Surrogate-model predictions

{"formula": "monoclinic zirconia", "case": "complex of a Nb atom occupying a Zr lattice site and a Si atom occupying an O lattice site", "xc": "ML-predicted HSE06", "remark": "shallow levels aren't counted", "(+5/+3) defect level above the top of the valence band [eV]": 2.45}
{"formula": "zircon (ZrSiO₄)", "case": "complex of a P atom occupying a Si lattice site and interstitial Co", "xc": "ML-estimated HSE06", "E_b (> 0 is attractive) for P_Si′ + Coᵢ′ ⇌ (P_Si-Coᵢ)′′ [eV]": 1.25}
{"formula": "4H-silicon carbide", "case": "complex of an Au atom occupying a C lattice site and interstitial Na", "xc": "ML-predicted HSE06", "E_b (> 0 is attractive) for neutral pair from neutral constituents [eV]": 2.73}
{"formula": "C", "sg": "Fd-3m", "case": "O migration by the interstitial mechanism, diamond-cubic, charge 0", "xc": "ML-estimated r2SCAN", "migration barrier [eV]": 3.55}
{"formula": "ferroelectric orthorhombic hafnium oxide", "case": "complex of a La atom occupying a Hf lattice site and interstitial Fe", "xc": "ML-estimated HSE06", "remark": "shallow levels aren't counted", "(+1/0) defect level above the top of the valence band [eV]": 2.84}
{"formula": "β-gallium oxide", "sg": "No. 12", "case": "complex of a Fe atom occupying a Ga lattice site and interstitial Ni", "xc": "estimated HSE06", "E_b (> 0 is attractive) for Fermi energy at the conduction band edge [eV]": 0.46}
{"formula": "diamond-cubic Ge", "sg": "Fd-3m", "case": "Be on Ge's site next to In on Ge's site", "xc": "ML-estimated HSE06", "E_b (> 0 is attractive) for neutral pair from neutral constituents [eV]": 0.03}
{"formula": "gallium phosphide (GaP)", "case": "Ga-vacancy-assisted migration of Ga-site Mn, 2- charge state", "xc": "ML-estimated r2SCAN", "migration barrier [eV]": 2.23}
{"formula": "HZO (HfZrO₄)", "sg": "No. 7", "case": "complex of an I atom occupying an O lattice site and a La atom occupying a Hf lattice site, chemically ordered alloy", "xc": "ML-estimated HSE06", "E_b (> 0 is attractive) for I_O••• + La_Hf• ⇌ (I_O-La_Hf)•••• [eV]": 1.18}
{"formula": "ordered zinc-blende InGaAs₂", "sg": "No. 115", "case": "Ruᵢ diffusion, 1+ charge state", "xc": "ML-estimated r2SCAN", "migration barrier [eV]": 0.48}
{"formula": "silicon (Si)", "case": "Clᵢ diffusion, 1- charge state", "xc": "ML-r2SCAN", "migration barrier [eV]": 1.11}
{"formula": "2H-WS2", "sg": "P63/mmc", "case": "Ta on W's site next to interstitial Cr", "xc": "ML-HSE06", "remark": "shallow levels aren't counted", "(+1/0) defect level above the top of the valence band [eV]": 1.15}
{"formula": "InP", "sg": "F-43m", "case": "Hf migration by the interstitial mechanism, zinc-blende, charge 0", "xc": "estimated HSE06", "migration barrier [eV]": 1.38}
{"formula": "wurtzite AlN", "sg": "P63mc", "case": "Ta on Al's site next to a vacancy of N", "xc": "ML-predicted HSE06", "remark": "shallow levels aren't counted", "(−1/−2) defect level above the top of the valence band [eV]": 5.36}
{"formula": "ordered crystalline IGZO", "sg": "No. 10", "case": "Wᵢ diffusion, 1+ charge state", "xc": "estimated r2SCAN", "migration barrier [eV]": 0.9}
{"formula": "sapphire (alumina)", "case": "complex of a C atom occupying an Al lattice site and interstitial Co", "xc": "ML-predicted HSE06", "remark": "shallow levels aren't counted", "(0/−2) defect level above the top of the valence band [eV]": 5.57}